Machine-learning estimates for materials that may not exist (not first-principles results).

- lanthanum(111) deposited on ditungsten carbide (111): ML-r2SCAN+rVV10 (remark: this method failed a lab check) reversible work per unit area to separate the interface into two free surfaces 3.23 J/m^2
- non-crystalline Hf₀.₄₈Zr₀.₂₇Si₀.₁₂Y₀.₁₃O₀.₄₉N₀.₉₆: ML-r2SCAN with HSE06's shift (remark: a learned potential made the glass; this method failed a lab check) predicted Tauc optical gap 3.05 eV
- Cu8Si4Hg4Te3Se4S9 [P1]: ML-r2SCAN and r2SCAN+rVV10 ε(0) 14.6
- silicon(100) contacted by ditungsten boride: ML-r2SCAN with HSE06 band edges (remark: this method failed a lab check) n-type barrier height 0.49 eV
- Fd-3m LaRu2(111) on R-3m BaTiF6(11-20): ML-r2SCAN+rVV10 (remark: this method failed a lab check) work per unit area to separate the interface into two free surfaces 0.98 J/m^2
- amorphous Bi41Si35La24 oxide: ML-r2SCAN+rVV10 (remark: a learned potential made the glass) density 6.21 g/cc
- B₃CoMoW₂ [No. 63], (010)-oriented surface: ML-r2SCAN+rVV10 electron work function 4.90 eV
- AuBa₈P₅ [No. 82]: ML-hybrid DFT (HSE06) predicted E_gap 1.48 eV
- I4/mmm WSi2(101) on Fm-3m TiN(100): ML-r2SCAN+rVV10 (remark: this method failed a lab check) work per unit area to separate the interface into two free surfaces 1.66 J/m^2
- Pd(001) on Sb2O3(100) (valentinite structure): ML-r2SCAN+rVV10 with HSE06 band edges n-type barrier height 1.63 eV
- P₄Pd₄Sr₃ [No. 71]: ML-DFT (r2SCAN) shear modulus of elasticity 45.2 GPa
- ordered Mg₀.₅Zn₀.₅Se [No. 115], neutral vacant Se site (Va_{Se}), Se-rich: ML-r2SCANh E_form 4.20 eV
- Co₄LaZr₅ [No. 123], lanthanum–cobalt anti-site defect pair, charge: 0: ML-DFT (r2SCAN) E_f (close antisite pair) 3.03 eV
- interface of Ga₀.₆₂₅In₀.₃₇₅As with Al₀.₄₃₇₅Ga₀.₅₆₂₅As₀.₈₁₂₅Sb₀.₁₈₇₅, (110) orientation, at the in-plane lattice constant of In₀.₀₁₉Ga₀.₉₈₁As: ML-HSE06 + SOC (remark: this method failed a lab check) valence band offset ΔEv (positive if lower in Al₀.₄₃₇₅Ga₀.₅₆₂₅As₀.₈₁₂₅Sb₀.₁₈₇₅) 0.09 eV
- YTeO4F [C2/m], at 300 K: ML-r2SCAN+rVV10 phonon thermal conductivity of the isotopically pure crystal 2.10 W/m-K
- germanium(110) contacted by Zr₃Fe: ML-r2SCAN with HSE06 band edges (remark: this method failed a lab check) n-type barrier height 0.54 eV